Neural-network predictions for possibly hypothetical materials (not calculations):

Task: estimate the ML-r2SCAN+rVV10 result for Pm-3m YZn(110) on Pbam PbHfO3(001) (remark: this method failed a lab check).
Answer: W_sep 2.05 J/m2

Task: estimate the ML-r2SCAN+rVV10 result for C2/c Y2GeO5(20-1) on R-3c Al2O3(0001) (remark: this method failed a lab check).
Answer: W_sep 1.77 J/m2

Q: What does ML-r2SCAN+rVV10 give for P6_3/m Nb3S4(11-20) on Pm-3m Ca3BiN(110) (remark: this method failed a lab check)?
A: The W_sep is 1.08 J/m2.

Q: What does ML-r2SCAN+rVV10 give for R-3c InBO3(10-14) on Fd-3m ZrNb2(111) (remark: this method failed a lab check)?
A: The W_sep is 3.21 J/m2.

Task: estimate the ML-r2SCAN+rVV10 result for Pm-3m ScPt3(100) on R-3m As(0001) (remark: this method failed a lab check).
Answer: W_sep 2.26 J/m2

Q: What does ML-r2SCAN+rVV10 give for Pnma Cr3C2(001) on P-3m1 BaMg2Bi2(0001) (remark: this method failed a lab check)?
A: The W_sep is 1.80 J/m2.

Task: estimate the ML-r2SCAN+rVV10 result for Pmmn Ag3Sn(100) on Fm-3m Yb(111) (remark: this method failed a lab check).
Answer: W_sep 2.07 J/m2

Task: estimate the ML-r2SCAN+rVV10 result for Pm-3m TiRu(110) on Pnma CoB(210) (remark: this method failed a lab check).
Answer: W_sep 4.99 J/m2

Task: estimate the ML-r2SCAN+rVV10 result for Fm-3m Ag(111) on Fm-3m SnTe(110) (remark: this method failed a lab check).
Answer: W_sep 1.04 J/m2

Task: estimate the ML-r2SCAN+rVV10 result for P63/mmc CuScO2(10-10) on I-4 Cu2ZnGeTe4(001) (remark: this method failed a lab check).
Answer: W_sep 0.63 J/m2

Task: estimate the ML-r2SCAN+rVV10 result for P63/mmc Cr2AlC(10-10) on Ccce AuSn4(010) (remark: this method failed a lab check).
Answer: W_sep 1.40 J/m2

Q: What does ML-r2SCAN+rVV10 give for P4_2/mnm TaO2(110) on Fm-3m Au(111), fit 2 (remark: this method failed a lab check)?
A: The W_sep is 1.25 J/m2.

Task: estimate the ML-r2SCAN+rVV10 result for Fm-3m Xe(110) on Fm-3m HfO2(111) (remark: this method failed a lab check).
Answer: W_sep 0.16 J/m2

Q: What does ML-r2SCAN+rVV10 give for I-42d CuAlS2(110) on P41212 SiO2(001), fit 4 (remark: this method failed a lab check)?
A: The W_sep is 1.58 J/m2.

Task: estimate the ML-r2SCAN+rVV10 result for Fm-3m VH2(111) on Pm-3m ScF3(110) (remark: this method failed a lab check).
Answer: W_sep 0.60 J/m2

Task: estimate the ML-r2SCAN+rVV10 result for Pm-3m HoHg(111) on I4_122 CdAs2(100) (remark: this method failed a lab check).
Answer: W_sep 2.31 J/m2